Approximate values: calculated results with some random noise added.

As for In substituting for Ge or Si at the Si0.5Ge0.5/Si(001) heterointerface (0.84 x 10^14 cm^-2) (remark: the alloy is an ordered stand-in), the interface segregation energy E_seg with respect to bulk Si with approximate r²SCAN comes out at about -0.28 eV.
Evaluating the Eb (energy cost of separating the pair) for O_N^• + H_i^• -> (O_N-H_i)^•• for an oxygen–hydrogen defect pair (O_N–H_i) in beta-Si3N4 with approximate HSE gives -1.32 eV.
Property: hole Schottky barrier; system: an Y3Ge5/InGaP2(110) Schottky contact (remark: this method failed a lab check: a barrier's change between two contacts on one III–V crystal; this method failed a lab check: a barrier's change between two nitrides or other such compounds on Si or Ge); approximate r2SCAN with HSE06 band edges value: 1.30 eV.
Using approximate r2SCAN+rVV10 with HSE06 band edges, we find that the conduction band step from WSeTe to MoSTe for MoSTe on WSeTe is about 0.36 eV.
For N migration by the vacancy mechanism in MgO (Fm-3m, rock-salt, on O's site, paired with a vacancy of O, charge -1), approximate HSE gives the barrier to long-range migration in three dimensions as about 5.2 eV.
For the barrier to long-range migration in three dimensions for V_Y-mediated Fe_Y diffusion in bixbyite Y2O3 (Ia-3, -3 charge state, unpaired electrons: 5), the approximate r²SCAN value is about 2.14 eV.
With the approximate r²SCAN functional, the interface segregation energy E_seg with respect to bulk Ge for interstitial Na at the Ge/Si(001) interface (0.84 x 10^14 cm^-2) works out to -0.1 eV.
We report the approximate r2SCAN+rVV10 with HSE06 band edges hole Schottky barrier for AlN(11-20) with a FeNi3(110) overlayer (remark: this method failed a lab check: a barrier's change between two metals on one substrate) as 2.9 eV.
If you need the interfacial segregation energy relative to bulk In0.5Al0.5As for the In0.5Al0.5As/InP(001) heterojunction with an interfacial Cl interstitial (1.43 x 10^14 cm^-2) (remark: a nearly equal site gives another shift), approximate r²SCAN gives about 0.0 eV.
If you need the conduction band step from Si0.25Ge0.75 to Ge for the interface of Ge on Si0.25Ge0.75(001) (remark: the alloy is an ordered stand-in), approximate r²SCAN gives about 0.1 eV.
The approximate r²SCAN E_seg at the most stable site for Cd in W at 550 K is about -1.6 eV.
Turning to the a-HfSiO4/crystalline Zr3AlC4 interface, with 7 O/nm² at the interface (remark: a learned potential made the glass), the approximate r²SCAN ideal work of separation with unrelaxed surfaces amounts to 1.36 J/m2.
For a gallium–strontium defect pair (Ga_Hf–Sr_Hf) in HfZrO4 (Pc, alloy in an ordered configuration) (remark: the host may rearrange around Ga_Hf–Sr_Hf(-1)), approximate HSE gives the Eb (energy cost of separating the pair) for Ga_Hf′ + Sr_Hf^× -> (Ga_Hf-Sr_Hf)′ as 1.5 eV.
What does approximate HSE give for the Eb (energy cost of separating the pair) for neutral defects of Ti on Ga's site next to Zn on Ga's site in β-Ga2O3 (C2/m)? about 3.05 eV.
Note that the approximate r²SCAN interfacial segregation energy relative to bulk Al0.25Ga0.75N for the Al0.25Ga0.75N/GaN(0001) heterojunction with an interfacial Te_N defect (2.85 x 10^14 cm^-2) is -0.26 eV.
Property: metastable ε(4+/3+) − Ev; system: S on O's site next to Zr on Ga's site in β-Ga2O3 (C2/m); approximate r²SCAN value: about -0.2 eV.
The approximate r²SCAN result for the E_seg at the most stable site of Al with Ta in solid solution (650 K) is -0.63 eV.
For the Ga-for-Ge substitution at plane 3, site 5 (2 Ge + 2 Si coordination) in wide sample 7 of the a-Ti0.50(Si,Ge)0.50-on-Si0.5Ge0.5 contact, the change in electron Schottky barrier height expected from approximate r2SCAN (VASP, relaxed, cells: 2) is 0.26 eV.
